Learned estimates of DFT results for possibly hypothetical materials (not first-principles results):

At the ML-HSE06 + spin-orbit coupling level, the SiGe (Ge fraction 0.5)/Zn<sub>0.6875</sub>Mg<sub>0.3125</sub>S<sub>0.5625</sub>Se<sub>0.4375</sub> interface (substrate: ZnSe(001)) (remark: this method failed a lab check) shows a band offset CBM(Zn<sub>0.6875</sub>Mg<sub>0.3125</sub>S<sub>0.5625</sub>Se<sub>0.4375</sub>) − CBM(Si<sub>0.5</sub>Ge<sub>0.5</sub>) of 0.25 eV. According to ML-HSE06 + spin-orbit coupling, the InAlSb (In fraction 0.25)/In<sub>0.3125</sub>Al<sub>0.625</sub>Ga<sub>0.0625</sub>As<sub>0.375</sub>Sb<sub>0.625</sub> interface (substrate: InP<sub>0.6875</sub>Sb<sub>0.3125</sub>(001)) (remark: this method failed a lab check) has a band offset CBM(In<sub>0.3125</sub>Al<sub>0.625</sub>Ga<sub>0.0625</sub>As<sub>0.375</sub>Sb<sub>0.625</sub>) − CBM(In<sub>0.25</sub>Al<sub>0.75</sub>Sb) of -0.25 eV. According to ML-HSE06 + spin-orbit coupling, the InGaAs (In fraction 0.9375)/InAsP (P fraction 0.4375) interface (substrate: In<sub>0.5</sub>Al<sub>0.5</sub>As(001)) (remark: this method failed a lab check) has a band offset CBM(InAs<sub>0.5625</sub>P<sub>0.4375</sub>) − CBM(In<sub>0.9375</sub>Ga<sub>0.0625</sub>As) of 0.21 eV. According to ML-HSE06 + spin-orbit coupling, the Zn<sub>0.625</sub>Mg<sub>0.375</sub>S<sub>0.9375</sub>Te<sub>0.0625</sub>/AlGaAs (Al fraction 0.8125) interface (substrate: GaAs(001)) (remark: this method failed a lab check) has a band offset CBM(Al<sub>0.8125</sub>Ga<sub>0.1875</sub>As) − CBM(Zn<sub>0.625</sub>Mg<sub>0.375</sub>S<sub>0.9375</sub>Te<sub>0.0625</sub>) of 0.12 eV.